At the ML model of a dielectric-dependent hybrid + spin-orbit coupling level, a NaTaO3/BaTiO3 heterostructure, strained to PbSnO3 (001) (remark: this method failed a lab check) shows a barrier height for holes going from NaTaO3 to BaTiO3 of -0.3 eV.

At the ML model of a dielectric-dependent hybrid + spin-orbit coupling level, β-Al0.5In0.25Ga1.25O3/β-AlIn0.25Ga0.75O3 on β-In2O3(−201) (remark: this method failed a lab check) shows a barrier height for holes going from β-Al0.5In0.25Ga1.25O3 to β-AlIn0.25Ga0.75O3 of 0.2 eV.